Approximate values from a learned model for real and hypothetical materials (not calculations):

## K₂SnCl₆(100)/AlP(110) junction
ML-r2SCAN+rVV10 results
remark: this method failed a lab check
work of separation: 0.25 J/m²

## KDyS₂ (potassium dysprosium sulfide) in R3̄m, substitutional P on the S site
ML-HSE06 results
remark: further charges may be stable; 4f levels left out
transition level above valence band (0/-1): 1.30 eV

## MnPdO₄ (manganese palladium oxide) in Cmmm
ML-r2SCAN+U results
plasma frequency: 1.10 eV

## c-BN(110) contacted by TaS₂
ML-r2SCAN with HSE06 band edges results
remark: this method failed a lab check
electron barrier: 3.38 eV

## W₁₈MoSe₃₅ (tungsten molybdenum selenide) in P3m1
ML-HSE06 results
predicted band gap: 1.32 eV

## TiAl(101)/In₂O₃(110) (bixbyite structure)
ML-r2SCAN+rVV10 with HSE06 band edges results
electron barrier: -0.59 eV

## MnF₂(100)/SrCO₃(101) junction
ML-r2SCAN+rVV10 results
remark: this method failed a lab check
work of separation: 0.70 J/m²

## SrLa₆Te₃Br₉ in Pmm2
ML-HSE06 results
predicted band gap: 0.00 eV

## monolayer BiOBr on NbN(100)
ML-r2SCAN+rVV10 with HSE06 band edges results
remark: this method failed a lab check
electron barrier: -0.77 eV

## Na2Ba2O3 in R-3m
ML-r²SCAN results
mean linear thermal expansion at 300 K: 19.2 ppm/K

## PtNi₂Te₄ (platinum nickel telluride) in I4₁22
ML-r²SCAN results
shear modulus: 28.8 GPa

## LaScSe₂ (lanthanum scandium selenide) in R3m
ML-r²SCAN results
bulk modulus: 77 GPa

## AgMg(110) on AlF3(10−10) (rhombohedral trifluoride structure)
ML-r2SCAN+rVV10 results
remark: this method failed a lab check
work of separation: 0.55 J/m²

## C₁₅H₁₀BrFO in P1̄
ML-r2SCAN and r2SCAN+rVV10 results
electronic permittivity: 3.14

## TbLu₃Fe₄Si₈ (terbium lutetium iron silicide) in Pmm2
ML-r²SCAN results
bulk modulus: 117 GPa

## SrNiPt2Al4 in R-3m
ML-r²SCAN results
plasma frequency: 4.83 eV

## amorphous Nb65Si35 oxide
ML-r²SCAN results
remark: a learned potential made the glass
static dielectric constant: 12.8

## KIr2O4 in P21/m
ML-r²SCAN results
shear modulus: 33.6 GPa

## ErPt3 on β-Ga2O3(-201)
ML-r2SCAN with HSE06 band edges results
remark: this method failed a lab check; 4f levels left out
electron barrier: 0.13 eV

## amorphous Te₄₀S₃₈Hf₁₈Ge₄
ML-r2SCAN+rVV10 results
remark: a learned potential made the glass
density: 5.58 g/cm³

## Au₃Ga₂Ge (gold gallium germanide) in Cmc2₁
ML-r²SCAN results
predicted band gap: 0.00 eV

## CuPd(110)/MgTiO₃(101̄4) (ilmenite structure)
ML-r2SCAN+rVV10 with HSE06 band edges results
electron barrier: 1.49 eV

## Y3BiS4Br4 in P1, (201) surface
ML-r2SCAN+rVV10 results
surface energy: 0.39 J/m2

## Y₄Ga₁₂Ge (yttrium gallium germanide) in Im3̄m, (110) surface
ML-r²SCAN results
work function: 3.97 eV

## amorphous SiO2/HfO2 with an oxide layer of 75% Ga and 25% Y
ML-r²SCAN results
remark: a learned potential made the glass; this method failed a lab check; the HfO2 is largely crystalline
threshold shift: -0.034 V

## NaSrLi₈Al₂ intermetallic in Fmmm
ML-r²SCAN results
phonon-limited resistivity at 300 K: 22.7 μΩ cm

## Cr₃Pd₁₂Au intermetallic in P4/mmm
ML-r²SCAN results
formation energy: -0.12 eV/atom

## LiGa₂PS₂ in I4̄m2
ML-HSE06 results
predicted band gap: 2.80 eV

## Zr₂AgB₃ (zirconium silver boride) in P3̄m1
ML-r2SCAN, quasi-harmonic to first order results
mean linear thermal expansion at 300 K by r2SCAN: 8.5 10⁻⁶/K

## amorphous Zn95Co5 oxide
ML-r2SCAN+rVV10 results
remark: a learned potential made the glass
density: 5.50 g/cm³

## MgZnSn₂As₄ (magnesium zinc tin arsenide) in I4̄, substitutional Fe on the Sn site, growth conditions most conducive to defect formation
ML-r2SCAN+rVV10 with HSE06 band edges results
remark: further charges may be stable
formation energy with Fermi level in mid gap: 1.57 eV

## W4Pt in I4/m, (100) surface
ML-r2SCAN+rVV10 results
work function: 4.53 eV